ML-HSE06 hybrid DFT gives O₇Si₂SrTi in Cmcm, #63 an optical dielectric constant of 2.90. ML-HSEsol predicts that Mn2CdO2Cl2 in C2/m has an optical dielectric constant of 3.67. ML-r²SCAN and r²SCAN+rVV10 gives potassium yttrium neptunium sulfide (K₃YNp₂S₆) in C2/m, #12 an optical dielectric constant of 5.43. ML-r²SCAN and r²SCAN+rVV10 predicts that CdBeTe2 in Pmn21 has an optical dielectric constant of 7.33. ML-r²SCAN and r²SCAN+rVV10 predicts that As₂F₁₂Sr in P1, #1 has an optical dielectric constant of 1.98. ML-HSE06 hybrid DFT predicts that scandium palladium platinum antimonide (Sc₂PdPtSb₂) in Pm, #6 has an optical dielectric constant of 15.1. ML-r2SCAN meta-GGA predicts that ZnBe15O16 in P3m1 has an optical dielectric constant of 3.02. ML-r2SCAN meta-GGA predicts that CdAs2O6 in C2/m has an optical dielectric constant of 3.78.